Properties predicted by machine learning for real and hypothetical materials:

We ran ML-HSE06 + SOC on the GaSb/InSb0.125As0.875 interface grown on InP(001) (remark: this method failed a lab check) and found that its valence band step from InAs0.875Sb0.125 to GaSb is 0.51 eV.

We ran ML-r2SCAN+rVV10 on Hf9In12Bi3S32 in P42/mmc and found that its shear elastic modulus is 21.5 GPa.